Estimated by a model fitted to DFT

With ML-predicted r2SCAN+rVV10, we obtain for BaAg$_5$(10-10) (P6/mmm) deposited on ThRh$_3$(100) (Pm-3m) an ideal work of separation (W$_{sep}$) of 2.68 J m⁻². With ML-predicted r2SCAN+rVV10, we obtain for W$_2$C(101) (Pbcn) deposited on PdGe(011) (Pnma) an ideal work of separation (W$_{sep}$) of 3.76 J m⁻².